Nb2O5(111) (B-type pentoxide structure) with an Al(001) overlayer
functional: ML-r2SCAN+rVV10 with HSE06 band edges
electron Schottky barrier: 0.3 eV

ZnV2O(PO4)2 (Pnma)
functional: ML-r2SCAN+U
modulus of elasticity in shear: 51 GPa

AlAs1−xPx (x = 0.3125)/In0.125Al0.3125Ga0.5625As heterojunction, strained to In0.25Ga0.75As (001)
functional: ML-HSE06+SOC
remark: this method failed a lab check
valence band offset Ev(AlAs0.6875P0.3125) − Ev(In0.125Al0.3125Ga0.5625As): -0.4 eV

amorphous Si-Ca-Zr-O-N (cation ratio Si:Ca:Zr = 76:13:11, N/(N+O) = 0.44)
functional: ML-r2SCAN+rVV10
remark: a learned potential made the glass
ΔEf: -2.2 eV per atom

MoSi2(101) (molybdenum disilicide structure) with a Ba(110) overlayer
functional: ML-r2SCAN+rVV10
remark: this method failed a lab check
work of separation: 2.2 J m-2

tetragonal PaAs2(001) on cubic RuTe2(100)
functional: ML-r2SCAN+rVV10
remark: this method failed a lab check
work of separation: 1.1 J m-2

Na2La2GeS6(100) slab (No. 36), from the bulk band edges
functional: ML-hybrid DFT (HSE06)
VBM depth below vacuum: 5.7 eV

MgRhIrAl(110) slab (No. 216)
functional: ML-RPBE
ΔE_H (RPBE): -0.7 eV